Estimates for ideal, clean interfaces

Crystal	Theory	Remark	Result
hexagonal YCu₅(10-10)/tetragonal NdOBr(001) stack	ML-predicted r²SCAN+rVV10	this method failed a lab check: work of separation	interface separation energy 0.57 J m-2
I41/a BaAu2O4(100) on Pna21 MgGeN2(100)	ML-predicted r²SCAN+rVV10	-	interface separation energy 2.1 J m-2
tetragonal YSi₂(103)/fcc Rh(110) stack	ML-predicted r²SCAN+rVV10	-	interface separation energy 4.77 J m-2
Fm-3m TaN(100) on P6/mmm LaCu2(10-11)	ML-predicted r²SCAN+rVV10	-	interface separation energy 1.95 J m-2
α-Al(100)/tetragonal Zr₅Te₄(100) stack	ML-predicted r²SCAN+rVV10	-	interface separation energy 0.68 J m-2
hexagonal Co(0001)/rhombohedral Sb₂Te₃(0001) stack	ML-predicted r²SCAN+rVV10	this method failed a lab check: work of separation	interface separation energy 1.31 J m-2
Pnma K2SO4(100) on R-3m Bi2Se3(0001)	ML-predicted r²SCAN+rVV10	-	interface separation energy 0.16 J m-2
Be(0001) bonded to δ-MoN-structured MoN(0001)	ML-predicted r²SCAN+rVV10	this method has passed no lab check, and failed one on pairs that react	work of interfacial separation per unit area 3.68 J m-2
hexagonal Re(0001)/CsCl-type NdZn(111) stack	ML-predicted r²SCAN+rVV10	-	interface separation energy 3.38 J m-2
Fm-3m Pd(111) on P63/mcm Sc5Ge3(0001)	ML-predicted r²SCAN+rVV10	-	interface separation energy 4.27 J m-2
Os(0001) bonded to rock salt-structured NaCl(001)	ML-predicted r²SCAN+rVV10	this method failed a lab check: a work of adhesion's change between two substrates	work of interfacial separation per unit area 0.45 J m-2
γ′-Cu₃Al(001)/rock-salt LiF(100) stack	ML-predicted r²SCAN+rVV10	this method failed a lab check: work of separation	interface separation energy 0.42 J m-2
Ba(110) bonded to CrB-structured VB(111)	ML-predicted r²SCAN+rVV10	this method has passed no lab check, and failed one on pairs that react	work of interfacial separation per unit area 2.07 J m-2
cubic V₃Sn(100)/cubic AcH₂(111) stack	ML-predicted r²SCAN+rVV10	-	interface separation energy 2 J m-2
CrB-type NiB(010)/cubic SrSe(100) stack	ML-predicted r²SCAN+rVV10	this method failed a lab check: work of separation	interface separation energy 0.81 J m-2
γ′-Cu₃Al(001)/orthorhombic Ru₅Si₃(010) stack	ML-predicted r²SCAN+rVV10	-	interface separation energy 4.21 J m-2